Read every value below as a machine-learned estimate of what the stated method would give, not as a calculation or measurement. Some random noise has been added.

Density functional theory with surrogate HSE06 puts the vacancy-dopant cluster binding energy (amount by which the neutral cluster lies below all its isolated neutral parts) for the dopant-decorated vacancy Sb2InV in Si at 5.2 eV.
In this work, the binding energy (neutral defects, positive means attraction) for Sb_Si-Ru_Ge in zinc-blende SiGe (an ordered alloy) at the surrogate HSE06 level is 1.4 eV.
For the complex formed by Au at the Si position and a vanadium interstitial in zinc-blende SiGe (F-43m, ordered alloy phase), we find the surrogate HSE06 binding energy (positive if they attract) (between neutral defects) to be 1.7 eV.
Our surrogate HSE06 estimate of the E_bind (neutral pair from neutral constituents, energy released on pairing) for Ba on Si's site next to Li on Ge's site in zinc-blende SiGe (F-43m, an ordered alloy) is 3.28 eV.
What does surrogate HSE06 give for the total neutral-cluster binding energy of a vacancy with two As on neighbouring lattice sites in diamond cubic Si (Fd-3m)? about 3.45 eV.
At the surrogate HSE06 level, the interstitial-to-cluster binding energy for the defect in Si made by adding a single B interstitial to the vacancy-centred Te4V cluster (remark: all defects neutral) is 0.64 eV.
The predicted pairing energy (neutral defects, isolated defects minus complex) for the (V_Ge + Fe_Ge) complex in diamond-cubic Ge (Fd-3m), using surrogate HSE06, is 1.20 eV.
The association energy (neutral pair from neutral constituents, positive means attraction) for Co on Si's site next to Sr on Ge's site in zinc-blende SiGe (F-43m, an ordered alloy), according to surrogate HSE06, is 2.09 eV.
The surrogate HSE06 functional places the binding energy (positive if they attract) (between neutral defects) for Na on Si's site next to Ru on Si's site in diamond cubic Si (Fd-3m) at 2.15 eV.
Next is B on Ge's site next to interstitial Ag in diamond-cubic Ge (Fd-3m), where surrogate HSE06 puts the association energy (positive = bound) for neutral defects at 0.8 eV.
